Throughout this document, values are a machine-learned model's estimates of what the named functional would produce, not calculations or measurements. Some random noise has been added.

For the Cd-on-Ge substitution next to substitutional Cu in Ge (remark: all defects neutral), the ML-predicted HSE06 defect-defect binding energy is 1.12 eV.
ML-predicted HSE06 puts the neutral-pair binding energy for La occupying one Be site next to Ru at a site normally held by Be in BeO at about 0.54 eV.
If ML-predicted r2SCAN is used for an overlayer of La(111) on HfC(001) (rock salt structure) with O at a dose of 1.3e15 cm^-2 at the buried interface (remark: not checked against measurements), the resulting work of adhesion (energy per area to part the interface into relaxed surfaces, leaving the impurity where the energy is lower) is 0.60 J/m2.
In this work, the interface segregation energy (lowest-energy interface site minus semiconductor bulk site) for substitutional Ga on the Si site placed at the TaB2 (AlB2 type)-on-Si(110) interface (remark: an idealized interface) at the ML-predicted r2SCAN level is -0.89 eV.
What does ML-predicted r2SCAN+rVV10 give for the work of adhesion (energy per area to part the interface into relaxed surfaces, leaving the impurity where the energy is lower) of an interface holding B at 6.0 atoms per nm² between Pt(001) and Sr-ended orthorhombic perovskite-type SrHfO3(101) (remark: this method failed a lab check: a work of adhesion's change between two substrates)? 2.7 J/m2.
Modelling Ni occupying one Ge site directly beside a single W interstitial in Ge with ML-predicted HSE06, one finds that the neutral binding energy (referenced to the two isolated neutral defects, positive if pairing is favoured) is about 2.1 eV.
The binding energy obtained with ML-predicted HSE06 for the nearest-neighbour pair of a single Ni interstitial and interstitial S in bixbyite In2O3 (remark: all defects neutral) is 2.6 eV.
The ML-predicted r2SCAN value of the work of separation (relaxed separated slabs minus the joined interface, per unit area, with the impurity on its preferred side) for the interface between Al(001) and HfC(110) (rock salt structure) containing 9.9 atoms of Cl per square nanometre (remark: not checked against measurements) is 0.81 J/m².
The ML-predicted HSE06 functional places the neutral binding energy (referenced to the two isolated neutral defects, positive if pairing is favoured) for the nearest-neighbour pair of Ba on the Si sublattice and the Si monovacancy in SiGe, ordered as zinc blende (the real alloy is random) at about 2.66 eV.
ML-predicted r2SCAN | an overlayer of Zn(0001) on orthorhombic perovskite-type LaScO3(100) with Cl at 13.9 atoms per nm² at the buried interface (remark: not checked against measurements) | relaxed separation work (lower of the values for leaving the impurity on the film or on the substrate) | 0.21 J/m²
The table lists the ML-predicted r2SCAN work of separation (relaxed separated slabs minus the joined interface, per unit area, with the impurity on its preferred side) for the interface between Pb(001) and MnP-type NiSi(111) containing 9.7e14 C atoms per square centimetre (remark: not checked against measurements) as 0.51 J/m².
